# A fitted model's guesses (not simulated directly)

With ML-r2SCAN+rVV10 with HSE06 band edges, we obtain for the TiS2/1L-MoSSe (Se side down) junction (remark: this method failed a lab check) an electron barrier of 1.81 eV. Calculations on rhombohedral SnBi2SrS6 in R3 with ML-r2SCAN+rVV10 yield a mean electron mass of 1.01 m_e. With ML-r2SCAN meta-GGA, we obtain for a-GeTeSe (atomic ratio Ge:Te:Se = 29:22:49) (remark: a learned potential made the glass) a static dielectric constant of 11.5. Calculations on the interface of In0.625Ga0.375As0.4375P0.5625 with HgxCd1−xS (x = 0.1875), pseudomorphic on InP(001) with ML-HSE06 + spin-orbit coupling (remark: this method failed a lab check) yield a hole barrier from the first layer into the second of 0.96 eV. Calculations on hexagonal ordered Cd0.5Mg0.5Se0.5S0.5 in P6_3mc with ML-r2SCAN meta-GGA yield a bulk modulus of 55 GPa. With ML-r2SCAN+rVV10 with HSE06 band edges, we obtain for 413 MAX phase AlTi4N3 (0001) deposited on cubic ZnGa2O4 (110) (remark: this method failed a lab check) an electron barrier of 0.50 eV. Calculations on O vacancy hopping in orthorhombic SnCd2O4 in Imma (ion charge: -2, path: the easiest) with ML-HSE06 on a learned potential's paths yield a migration barrier of 0.93 eV. Calculations on orthorhombic HfMgRb2S4 in Fddd with ML-HSE06 hybrid DFT yield an electronic permittivity of 3.39. With an ML model of the study of a defect (r2SCAN, against HSE06's band edges, with one trapped carrier's self-interaction removed), we obtain for a La atom occupying a Hg lattice site in orthorhombic ordered Hg0.25Zn0.75S in Pmn2_1 (remark: further charges may be stable) a defect's formation energy in mid-gap, under the growth that favours it of 1.43 eV. With an ML model of a dielectric-dependent hybrid + spin-orbit coupling, we obtain for the interface of CaxPb1−xHfO3 (x = 0.5) with BaxPb1−xHfO3 (x = 0.5), pseudomorphic on Ba0.5Sr0.5Zr0.75Hf0.25O3(001) (remark: this method failed a lab check) an electron barrier from the first layer into the second of -0.49 eV. Calculations on a-Si–Ge–Y–O (25.1 at.% Si, 5.1 at.% Ge, 3.7 at.% Y and 66 at.% O) with ML-r2SCAN meta-GGA (remark: a learned potential made the glass) yield a static dielectric constant of 5.21. Calculations on a N atom occupying an As lattice site in monoclinic As2Te3 in P2_1/c with an ML model of the study of a defect (r2SCAN+rVV10, against HSE06's band edges, with one trapped carrier's self-interaction removed) (remark: further charges may be stable) yield a defect's formation energy in mid-gap, under the growth that favours it of 2.49 eV. With ML-r2SCAN+rVV10, we obtain for the (21-1) surface of OsGeTe in P21/c a surface energy of 1.48 J/m2. With ML-HSE06 hybrid DFT, we obtain for the (10-14) surface plane of rhombohedral Ga2SrSb2O7 in R32 (from the bulk band edges) an ionization energy of 6.60 eV. Calculations on monoclinic Ag2Ba6CN in P2_1/c with ML-r2SCAN meta-GGA yield an energy of formation of -0.23 eV/atom. With ML-r2SCAN meta-GGA, we obtain for the Hg–Mg exchange defect in orthorhombic HgMg2O3 in Fdd2 (charge: 0) an energy to exchange two nearby atoms of 0.49 eV. With an ML model of the study of adsorption in HSE06 (starting from r2SCAN's structures), we obtain for the (011) surface plane of orthorhombic IrNi6V in Amm2 an adsorption energy of H2O by HSE06 of -0.75 eV. With ML-r2SCAN+rVV10, we obtain for tetragonal CdMg2S3 in I-4 a mean electron mass of 0.266 m_e. With ML-r2SCAN meta-GGA, we obtain for dilute-limit Si incorporation in cubic Pd in Fm-3m a heat of solution from its element of -1.83 eV. Calculations on CoPtF6 in R-3 with ML-HSE06 hybrid DFT yield an electronic permittivity of 2.98. With ML-r2SCAN+U+rVV10, we obtain for monoclinic UCaKBr6 in P2_1 a mean electron mass of 10.2 m_e. Calculations on a N atom occupying an O lattice site in carlfriesite (CaTe3O8) with ML-r2SCAN with HSE06 band edges (remark: further charges may be stable) yield a transition level above valence band (0/-1) of 1.34 eV. With ML-r2SCAN meta-GGA, we obtain for amorphous Pd87P13 oxide (remark: a learned potential made the glass) a static dielectric constant of 14.9. Calculations on Mg3Nb6Pt3Rh6O32 in P3m1 with ML-r2SCAN meta-GGA yield a predicted band gap of 0.45 eV.